In5As3Se3 in Pmm2, neutral Se vacancy, Se-rich; ML-DFT (r2SCAN); formation energy E$_f$ 1.63 eV
BaIr2Zn2 in P4/mmm, neutral Zn vacancy, Zn-rich; ML-DFT (r2SCAN); formation energy E$_f$ 1.72 eV
Ba$_2$C$_3$O$_8$ in P2$_1$, #4, neutral vacant O site (Va$_{\mathrm{O}}$), O-rich regime; ML-DFT (r2SCAN); formation energy E$_f$ 3.94 eV
Sc$_3$N in R-3c, #167, neutral vacant N site (Va$_{\mathrm{N}}$), N-rich regime; ML-DFT (r2SCAN); formation energy E$_f$ 4.68 eV
ordered Mg$_{0.5}$Zn$_{0.5}$Te in Cm, #8, neutral vacant Te site (Va$_{\mathrm{Te}}$), Te-rich regime; ML-r2SCAN+rVV10; formation energy E$_f$ 3.48 eV
CuCr$_2$SbS$_4$ in I-42m, #121, neutral vacant Cu site (Va$_{\mathrm{Cu}}$), Cu-rich regime; ML-DFT (r2SCAN); formation energy E$_f$ 0.32 eV
LiNaS in P4/nmm, #129, neutral vacant S site (Va$_{\mathrm{S}}$), S-rich regime; ML-DFT (r2SCAN); formation energy E$_f$ 5.08 eV
FeSmGe$_2$ in P-1, #2, neutral vacant Fe site (Va$_{\mathrm{Fe}}$), Fe-rich regime; ML-DFT (r2SCAN); formation energy E$_f$ 0.17 eV
Y$_4$SbSe$_4$ in I4/m, #87, neutral vacant Se site (Va$_{\mathrm{Se}}$), Se-rich regime; ML-DFT (r2SCAN); formation energy E$_f$ 4.59 eV
ordered SrZr$_{0.5}$Ti$_{0.5}$O$_3$ in Fm-3m, #225, neutral vacant Ti site (Va$_{\mathrm{Ti}}$), Ti-rich regime; ML-DFT (r2SCAN); formation energy E$_f$ 15.54 eV
CoCaOS in Pnma, #62, neutral vacant O site (Va$_{\mathrm{O}}$), O-rich regime; ML-DFT (r2SCAN); formation energy E$_f$ 4.92 eV
Ta$_2$MgBaLi$_3$K$_3$Cs$_2$As$_4$S$_4$ in P-1, #2, neutral vacant S site (Va$_{\mathrm{S}}$), S-rich regime; ML-DFT (r2SCAN); formation energy E$_f$ 5.17 eV
HgW2Te4 in R-3m, neutral W vacancy, W-rich; ML-DFT (r2SCAN); formation energy E$_f$ 2.64 eV
Cu2ZnIn2S5 in Cm, neutral Cu vacancy, Cu-rich; ML-r2SCAN+rVV10; formation energy E$_f$ 0.38 eV
Pt$_6$Si$_5$ in P2$_1$/m, #11, neutral vacant Si site (Va$_{\mathrm{Si}}$), Si-rich regime; ML-DFT (r2SCAN); formation energy E$_f$ 1.30 eV
Dy$_4$S$_7$ in P-4m2, #115, neutral vacant S site (Va$_{\mathrm{S}}$), S-rich regime; ML-DFT (r2SCAN); formation energy E$_f$ 0.70 eV